Estimates for ideal, clean interfaces

- I-43d Y2C3(100) on Pnma CsPbBr3(010): ML-predicted r²SCAN+rVV10 (remark: this method failed a lab check: work of separation) ideal work of separation (W_sep) 1.35 J m⁻²
- cubic HfMo₂(110)/tetragonal CaWO₄(001): ML-predicted r²SCAN+rVV10 (remark: this method failed a lab check: work of separation) ideal work of separation (W_sep) 2.05 J m⁻²
- hexagonal Zr(0001)/cubic SrPd₂(100): ML-predicted r²SCAN+rVV10 ideal work of separation (W_sep) 3.16 J m⁻²
- cubic Cu₃Au(100)/cubic BeSe(100): ML-predicted r²SCAN+rVV10 (remark: this method failed a lab check: work of separation) ideal work of separation (W_sep) 1.57 J m⁻²
- Fm-3m LaN(100) on R-3m CaUO4(01-12): ML-predicted r²SCAN+rVV10 ideal work of separation (W_sep) 1.17 J m⁻²
- trigonal Co₂AlSi₂(112̄0)/orthorhombic LaRhO₃(001): ML-predicted r²SCAN+rVV10 (remark: this method failed a lab check: work of separation) ideal work of separation (W_sep) 2.74 J m⁻²
- hexagonal NbB₂(112̄0)/cubic SmRh(100): ML-predicted r²SCAN+rVV10 ideal work of separation (W_sep) 4.34 J m⁻²
- Pm-3m HfRu(111) on P-3m1 La2O2Se(01-11): ML-predicted r²SCAN+rVV10 (remark: this method failed a lab check: work of separation) ideal work of separation (W_sep) 1.82 J m⁻²
- Fm-3m ZrC(100) on Pm-3m LaPb3(100): ML-predicted r²SCAN+rVV10 ideal work of separation (W_sep) 1.49 J m⁻²
- cubic NbIr₃(100)/orthorhombic FeB(210): ML-predicted r²SCAN+rVV10 ideal work of separation (W_sep) 5.41 J m⁻²
- tetragonal W₂B(001)/hexagonal LaZn₅(101̄0): ML-predicted r²SCAN+rVV10 ideal work of separation (W_sep) 3.53 J m⁻²
- orthorhombic Nb₂C(201)/hexagonal Ti₂AlN(0001): ML-predicted r²SCAN+rVV10 ideal work of separation (W_sep) 4.57 J m⁻²
- hexagonal WSe₂(0001)/orthorhombic LaBO₃(011): ML-predicted r²SCAN+rVV10 ideal work of separation (W_sep) 0.41 J m⁻²
- rhombohedral MoB₂(011̄2)/tetragonal CuAlS₂(101): ML-predicted r²SCAN+rVV10 (remark: this method failed a lab check: work of separation) ideal work of separation (W_sep) 1.55 J m⁻²
- rhombohedral YOF(0001)/tetragonal ZnCN₂(110): ML-predicted r²SCAN+rVV10 ideal work of separation (W_sep) 0.49 J m⁻²
- Pm-3m CsPbF3(100) on R-3m Ba2PCl(10-14): ML-predicted r²SCAN+rVV10 ideal work of separation (W_sep) 1.02 J m⁻²
- hexagonal Na₃Sb(0001)/orthorhombic AlGaN₂(010) [wurtzite (10-10)]: ML-predicted r²SCAN+rVV10 ideal work of separation (W_sep) 0.92 J m⁻²
- Fm-3m HfO2(111) on Fm-3m BaS(100): ML-predicted r²SCAN+rVV10 ideal work of separation (W_sep) 0.62 J m⁻²
- cubic LaMg(100)/cubic TiC(100): ML-predicted r²SCAN+rVV10 ideal work of separation (W_sep) 2.13 J m⁻²
- cubic Nb₃Sn(100)/tetragonal Dy₂O₂Te(102): ML-predicted r²SCAN+rVV10 (remark: this method failed a lab check: work of separation) ideal work of separation (W_sep) 1.72 J m⁻²
- W(110) (Pm3̄n)/cubic BaMoO₃(111): ML-predicted r²SCAN+rVV10 ideal work of separation (W_sep) 3.62 J m⁻²
- cubic ZrRh₃(100)/orthorhombic CaZrO₃(010): ML-predicted r²SCAN+rVV10 (remark: this method failed a lab check: work of separation) ideal work of separation (W_sep) 2.54 J m⁻²
- TiAl(101)/ZnWO₄(010): ML-predicted r²SCAN+rVV10 (remark: this method failed a lab check: a work of adhesion's change between two substrates) separation work 2 J m⁻²
- hexagonal Zr(0001)/rhombohedral Al₂O₃(0001): ML-predicted r²SCAN+rVV10 (remark: this method failed a lab check: work of separation) ideal work of separation (W_sep) 1.84 J m⁻²
- cubic NiAl(110)/hexagonal Hf₃Al₃C₅(0001): ML-predicted r²SCAN+rVV10 ideal work of separation (W_sep) 3.1 J m⁻²
- trigonal Ti₂O(0001)/trigonal Sb₂Te(0001): ML-predicted r²SCAN+rVV10 ideal work of separation (W_sep) 1.97 J m⁻²
- Fm-3m Yb(111) on Fm-3m SrPo(100): ML-predicted r²SCAN+rVV10 (remark: this method failed a lab check: work of separation) ideal work of separation (W_sep) 0.79 J m⁻²
- Fd-3m Ge(111) on Cmce LaOS(110): ML-predicted r²SCAN+rVV10 ideal work of separation (W_sep) 0.95 J m⁻²
- Re(0001) on ScB2(10−11) (aluminium diboride structure): ML-predicted r²SCAN+rVV10 (remark: this method has passed no lab check, and failed one on pairs that react) separation work 3.89 J m⁻²
- I41md TaAs(103) on Pnma TiSi(110): ML-predicted r²SCAN+rVV10 ideal work of separation (W_sep) 2.33 J m⁻²
- tetragonal TiAlN₂(110) [rock salt (100)]/hexagonal TaB₂(101̄1): ML-predicted r²SCAN+rVV10 ideal work of separation (W_sep) 1.6 J m⁻²
- P63/mmc La(0001) on P-3m1 CaCd2As2(0001): ML-predicted r²SCAN+rVV10 (remark: this method failed a lab check: work of separation) ideal work of separation (W_sep) 1.82 J m⁻²